Rough figures, taken from calculations and perturbed at random

When the W-on-Hf substitution as a nearest neighbour of an empty O lattice site in monoclinic HfO2 (P21/c) is calculated with approximate HSE06, the position of the +2/+1 level above the VBM is 2.89 eV.